Approximate values: calculated results with some random noise added.

In approximate r2SCAN (VASP, unrelaxed), the E_seg (bulk → site) associated with sample 1 of silicon contacted by amorphous Mo0.33Si0.67 with the Si atom at site 2 of plane 1 (adjacent to 2 Mo and 3 Si) replaced by As is -0.37 eV.
Based on approximate r2SCAN+rVV10 with HSE06 band edges, the valence band step from HfNBr to phosphorene for the HfNBr/phosphorene vdW heterojunction (remark: this method failed a lab check: barrier for holes) is estimated at 1.53 eV.
At the approximate r2SCAN level, the (-/+) charge transition level above the VBM for a complex of F at the O position and Ga at the Al position in theta-aluminum oxide is 4.53 eV.
The approximate HSE06 result for the binding energy of the complex for neutral pair from neutral constituents (positive means attraction) of a complex of B at the Al position and a N vacancy in aluminum nitride (remark: B_Al–v_N can rearrange into a lower defect) is about 0.83 eV.
In this work, the E(impurity at interface) − E(impurity in bulk Si) for F (interstitial) at the boundary between the Si0.5Ge0.5 layer and the underlying Si(001) (incorporated dose: 1.69x10^14 at/cm2) (remark: the alloy is an ordered stand-in) at the approximate r2SCAN level is about -0.08 eV.
For interstitial As diffusion in β-gallium(III) oxide (q = +3), the E_m (3D, upper bound) expected from approximate r2SCAN is about 2.61 eV.
The approximate HSE06 value of the metastable (-/0) charge transition level below the CBM for a complex of Ge at the Al position and a N vacancy in aluminum nitride is about 0.9 eV.
The table lists the approximate HSE06 (-/0) charge transition level above the VBM for a complex of La at the Hf position and Ta at the Hf position in ferroelectric orthorhombic hafnia as about 5.10 eV.
The approximate PBE0 number for the binding energy of the complex for Ba_Hf^2- + Ti_Hf^- ⇌ (Ba_Hf–Ti_Hf)^3- (positive means attraction) of a complex of Ba at the Hf position and Ti at the Hf position in m-hafnia is 0.3 eV.
Here the conduction band step from WSi2N4 to WS2 for the WS2/WSi2N4 vdW heterojunction is given by approximate r2SCAN+rVV10 with HSE06 band edges as -0.59 eV.
